Every entry in this file is a machine-learned estimate of what the listed functional would return, not a calculated or measured result. Some random noise has been added.

For the complex formed when Al at an interstitial site joins the vacancy-dopant cluster GaV in silicon, the capture energy (drop in energy on adding one neutral interstitial to the neutral cluster) at the estimated HSE06 level of theory is about 5.4 eV.
Turning to the first-neighbour pair formed by one C atom in place of a host Si atom and the Y_Si substitutional defect in Si (Fd-3m), the estimated HSE06 binding energy (drop in energy from two distant neutral defects to one neutral pair) amounts to 1.4 eV.
In the case of the nearest-neighbour pair of one Zn atom in an interstitial position and a single Ru atom replacing Si in Si, the pair binding strength (energy by which the neutral pair lies below its separate neutral constituents) from estimated HSE06 is about 2.1 eV.
If you need the pairing energy (isolated neutral defects minus neutral pair, positive if bound) for the 1NN complex of an extra O atom between lattice sites with an interstitial Hf atom in SiGe, ordered as zinc blende (the real alloy is random), estimated HSE06 gives about 1.25 eV.
The entry for B at an interstitial site trapped by the Ga4V cluster in germanium records the estimated HSE06 trapping energy (energy released when the neutral cluster binds one more neutral interstitial) as 4.5 eV.
Going by estimated HSE06, the pair binding strength (energy by which the neutral pair lies below its separate neutral constituents) for the first-neighbour pair formed by the F_Ge substitutional defect and one Ni atom in an interstitial position in SiGe, ordered as zinc blende (the real alloy is random) should be 2.2 eV.
The estimated HSE06 data give the binding energy (separated minus paired, all defects neutral) for the first-neighbour pair formed by substitutional Se on the Ge site and the Ag-on-Ge substitution in SiGe, ordered as zinc blende (the real alloy is random) as about 0.9 eV.
If you need the total complex binding energy (summed formation energies of the neutral constituents minus that of the neutral cluster) for a cluster of one Sb and one Se substituted next to a vacancy in Si (Fd-3m), estimated HSE06 gives about 4.5 eV.
For reference, the estimated HSE06 pair binding strength (energy by which the neutral pair lies below its separate neutral constituents) for a complex of Mn at a site normally held by Si and the Al interstitial at nearest-neighbour separation in silicon is 2.4 eV.
